ML-DFT (r2SCAN) gives TaSi2 on AlSb(001) an interface energy of 1.73 J/m².
ML-DFT (r2SCAN) gives a ScRe2 contact on gallium nitride (10-10) an interface energy of 0.89 J/m².
ML-DFT (r2SCAN) predicts that a NbCr2 contact on aluminum phosphide (110) has an interface energy of 0.91 J/m².
ML-DFT (r2SCAN) predicts that a Pt7Cu contact on gallium nitride (10-10) has an interface energy of 1.32 J/m².
ML-DFT (r2SCAN) gives a La5Si3 contact on AlGaN2(0001) an interface energy of 0.45 J/m².
ML-DFT (r2SCAN) gives an AuCu contact on silicon(111), with Pd segregated at the interface an interface energy of 0.27 J/m².
ML-DFT (r2SCAN) gives an YRh contact on gallium antimonide (110) an interface energy of -0.25 J/m².
ML-DFT (r2SCAN) predicts that NbGe2 on AlP(110) has an interface energy of 1.30 J/m².
ML-DFT (r2SCAN) gives an iron tetraboride contact on germanium(100) an interface energy of 1.69 J/m².
ML-DFT (r2SCAN) predicts that a Pt3Sn contact on indium phosphide (110) has an interface energy of 0.08 J/m².
ML-DFT (r2SCAN) predicts that a Nb2AlC contact on InGaAs2(001) has an interface energy of 0.36 J/m².
ML-DFT (r2SCAN) gives a tantalum disulfide contact on InAlAs2(001) an interface energy of 0.25 J/m².
ML-DFT (r2SCAN) gives Y3Si5 on AlP(110) an interface energy of 0.24 J/m².
ML-DFT (r2SCAN) predicts that a V3Rh contact on InAlAs2(110) has an interface energy of 1.02 J/m².
ML-DFT (r2SCAN) predicts that a strontium monosilicide contact on aluminum arsenide (110) has an interface energy of -0.31 J/m².
ML-DFT (r2SCAN) gives an iron germanide contact on silicon(100), with N segregated at the interface an interface energy of 1.25 J/m².